# Predictions of a model fitted to DFT for real and hypothetical materials (not simulated directly)

NbTaLi2O4 (Pm)
functional: ML-r²SCAN+SOC
linear spin-splitting coefficient of the conduction band: 0.1377 eV Å

La6GeAs5 (I4/mmm)
functional: ML-r²SCAN+rVV10
B/G ratio: 1.93

Pt12Hf3S (P4/mmm)
functional: ML-DFT (r2SCAN)
mass per unit volume: 19.0 g/cc

Ru3IrCoY5 (P2_1/m)
functional: ML-DFT (r2SCAN)
product of electrical resistivity ρ and carrier mean free path λ: 20.7 ×10⁻¹⁶ Ω m²

TaK2SbO6 (R3)
functional: ML-hybrid DFT (HSE06)
clamped-ion polarisability: 15.1 Å³ per formula unit

ThBeN2 (P2_1/c)
functional: ML-hybrid DFT (HSE06)
estimated band gap including spin-orbit coupling: 2.63 eV

InSbO4 (P-42_1m), Vac_{O}^0 defect
functional: ML-DFT (r2SCAN)
total magnetic moment change ΔM upon vacancy formation: 0.003 Bohr magnetons

Fe2TiSiC2 (P6_3/mmc)
functional: ML-DFT (r2SCAN)
spin polarization ratio at the Fermi energy (absolute value): 0.1 %

In50Zn7La14Sr (P6_3/mmc)
functional: ML-DFT (r2SCAN)
interband part of Im ε(ω) at a photon energy of 0.5 eV: 104

NbTa2Se2S4 (Cm)
functional: ML-r²SCAN+rVV10
remark: probably metallic, and in good metals electrons carry most of the heat
minimum lattice contribution to the thermal conductivity: 0.574 W m-1 K-1

AlNaGe2Se2 (R3m)
functional: ML-r²SCAN+rVV10
mass per unit volume: 4.07 g/cc

Ba2TeAuIn4 (Amm2)
functional: ML-DFT (r2SCAN)
elastic stiffness constant C13: 25 GPa